In place of calculations or measurements, all entries below give a machine-learned model's estimate of what the named method would yield. Some random noise has been added.

ML-estimated r²SCAN | the Ru_i defect at the junction of Er₅Si₃ and Si(111) (remark: an idealized interface) | segregation energy (best interface site versus semiconductor bulk, negative values favour pile-up) | -2.07 eV
The ML-estimated r²SCAN number for the relaxed interfacial work of separation of Sb(0001) deposited over 1.3e15 aluminum atoms per square centimetre on β-gallia-type Al₂O₃(100) (remark: not checked against measurements) is 0.23 J m-2.
The value we adopt for the ML-estimated HSE binding energy of the complex for neutral pair from neutral constituents (positive = bound) of the complex formed by substitutional Sn and substitutional Bi in α-germanium is about 0.2 eV.
At the ML-estimated r²SCAN level, the relaxed work of separation for YAlO₃(100) coated with RuAl(110), with chlorine at a dose of 9.2e14 cm^-2 at the boundary (remark: not checked against measurements) is 0.0 J m-2.
